Estimates, from a fitted model

For each compound: ML-estimated band gap [electron volts]; ML-estimated characteristic Debye temperature [K]; ML-estimated linear thermal expansion coefficient [10⁻⁶/K]; ML-estimated heat conductivity [W/(m K)]; ML-estimated volume per atom V₀ [Å³ per atom]
Zn2In2Te5 is 1.55 181 9.6 1.7 32
La0.9Pr0.1Cl3 is 6.71 234 22.5 1.1 27
KAsS2 is 2.23 188 32.6 1.5 28
CaReBr9 is 1.75 113 30.8 0.70 33
ScBiPd is 0.13 252 11.9 4.8 22
Bi0.46Sb1.54Se2.34O0.66 is 0.86 184 17.5 0.61 24
Rb2SrTa2O7 (I4/mmm, No. 139) is 3.81 374 12.6 1.7 15.1
In4GaSb0.5Fe0.5S9 (Aea2, No. 41) is 1.84 243 11.6 1.1 23
RbGaSe2 is 2.71 174 23.5 1.5 30
Nb6Sb3AsO25 is 3.58 450 4.2 2.9 13.6
CaTi2(PO5)2 is 3.32 596 7.4 2.7 11.9
Hf1.2Ti0.8O4 is 3.57 509 6.1 3.9 11.3
Be0.6Ca2.4Al2Si6O18 (P6/mcc, No. 192) is 8.50 694 3.6 3.7 12.2
SeNOBr is 2.82 148 32.7 1.6 22
LiSi0.96Ga0.04B6 is 2.26 1114 6.1 20 8.9
GdIn2.95Fe0.05O6 is 3.28 400 9.1 5.2 13.4